Properties predicted by machine learning

Calculations on a-Zr0.6Al0.4O0.74N0.71 with ML-r²SCAN with HSE06's shift (remark: a learned potential made the glass; this method failed a lab check) yield an estimated Tauc gap of 3.31 eV.
With ML-r²SCAN with HSE06's shift, we obtain for a-La2O3-Ta2O5 (molar ratio 59:41) (remark: a learned potential made the glass; this method failed a lab check) an estimated Tauc gap of 5.14 eV.
Calculations on a-Hf0.63Nb0.25Sr0.12O0.71N0.86 with ML-r²SCAN with HSE06's shift (remark: a learned potential made the glass; this method failed a lab check) yield an estimated Tauc gap of 2.99 eV.
Calculations on amorphous Ta2O5-doped ZrO2 (4.7 mol% Ta2O5) with ML-r²SCAN with HSE06's shift (remark: a learned potential made the glass; this method failed a lab check) yield an estimated Tauc gap of 4.96 eV.
Calculations on a-S40Se34Sn26 with ML-r²SCAN with HSE06's shift (remark: a learned potential made the glass; this method failed a lab check) yield an estimated Tauc gap of 1.35 eV.
Calculations on amorphous HfO2/B2O3-doped ZrO2 (13.3 mol% HfO2 and 2 mol% B2O3) with ML-r²SCAN with HSE06's shift (remark: a learned potential made the glass; this method failed a lab check) yield an estimated Tauc gap of 5.09 eV.
Calculations on amorphous TeO2/GeO2-doped ZrO2 (16 mol% TeO2 and 4 mol% GeO2) with ML-r²SCAN with HSE06's shift (remark: a learned potential made the glass; this method failed a lab check) yield an estimated Tauc gap of 4.37 eV.
With ML-r²SCAN with HSE06's shift, we obtain for a-Te72Ge14Si14 (remark: a learned potential made the glass; this method failed a lab check) an estimated Tauc gap of 0.73 eV.
Calculations on a-Se72Sb28 with ML-r²SCAN with HSE06's shift (remark: a learned potential made the glass; this method failed a lab check) yield an estimated Tauc gap of 1.21 eV.
Calculations on amorphous Mg50S37W13 oxide with ML-r²SCAN with HSE06's shift (remark: a learned potential made the glass; this method failed a lab check) yield an estimated Tauc gap of 4.88 eV.
Calculations on amorphous Si94Al6 oxynitride with 6% N with ML-r²SCAN with HSE06's shift (remark: a learned potential made the glass; this method failed a lab check) yield an estimated Tauc gap of 6.92 eV.
With ML-r²SCAN with HSE06's shift, we obtain for a-SiO2-Na2O-ZnO (molar ratio 78:13:9) (remark: a learned potential made the glass; this method failed a lab check) an estimated Tauc gap of 5.54 eV.
With ML-r²SCAN with HSE06's shift, we obtain for a-BO0.26N0.83 (remark: a learned potential made the glass; this method failed a lab check) an estimated Tauc gap of 4.68 eV.
With ML-r²SCAN with HSE06's shift, we obtain for amorphous Sb32Y34W23Ga11 (remark: a learned potential made the glass; this method failed a lab check) an estimated Tauc gap of 2.05 eV.
Calculations on amorphous Ti72Pb28 oxide with ML-r²SCAN with HSE06's shift (remark: a learned potential made the glass; this method failed a lab check) yield an estimated Tauc gap of 3.65 eV.
Calculations on a-La2O3-MgO-GeO2 (16.8 mol% MgO and 15.1 mol% GeO2, balance La2O3) with ML-r²SCAN with HSE06's shift (remark: a learned potential made the glass; this method failed a lab check) yield an estimated Tauc gap of 4.95 eV.
Calculations on a-B2O3-SiO2 (molar ratio 34.2:65.8) with ML-r²SCAN with HSE06's shift (remark: a learned potential made the glass; this method failed a lab check) yield an estimated Tauc gap of 8.22 eV.
With ML-r²SCAN with HSE06's shift, we obtain for a-Te45Se36As19 (remark: a learned potential made the glass; this method failed a lab check) an estimated Tauc gap of 0.82 eV.
Calculations on a-ZrO2-Y2O3-GeO2 (molar ratio 56.1:22:22) with ML-r²SCAN with HSE06's shift (remark: a learned potential made the glass; this method failed a lab check) yield an estimated Tauc gap of 5.24 eV.
With ML-r²SCAN with HSE06's shift, we obtain for a-SiO2-CaO-B2O3 (molar ratio 65.6:31.8:2.6) (remark: a learned potential made the glass; this method failed a lab check) an estimated Tauc gap of 6.63 eV.
Calculations on amorphous Y2O3/SiO2-doped HfO2 (3.1 mol% Y2O3 and 3.1 mol% SiO2) with ML-r²SCAN with HSE06's shift (remark: a learned potential made the glass; this method failed a lab check) yield an estimated Tauc gap of 5.51 eV.
With ML-r²SCAN with HSE06's shift, we obtain for a-Si0.54Ti0.31La0.15O0.94N0.65 (remark: a learned potential made the glass; this method failed a lab check) an estimated Tauc gap of 3.53 eV.
Calculations on amorphous Al57La26Ir17 oxynitride with 30% N with ML-r²SCAN with HSE06's shift (remark: a learned potential made the glass; this method failed a lab check) yield an estimated Tauc gap of 3.75 eV.
Calculations on a-Zr0.44Si0.4La0.16O0.98N0.63 with ML-r²SCAN with HSE06's shift (remark: a learned potential made the glass; this method failed a lab check) yield an estimated Tauc gap of 3.68 eV.